Surrogate-model predictions

compound & symmetry & case & method & remark & result \\
\hline
alpha-quartz GeO2 & P3121 & Ni on Ge's site next to P on O's site & ML-estimated HSE06 hybrid DFT & shallow levels aren't counted & transition level above valence band (-2/-3) 5.18 eV \\
baddeleyite-type hafnium oxide & - & carbon incorporated on the oxygen sublattice next to a sodium interstitial defect (C(O)–Naᵢ) & ML-HSE06 hybrid DFT & - & binding energy (positive if they attract) (C_O(+4) + Na_i(+1) → C_O–Na_i(+5)) -0.5 eV \\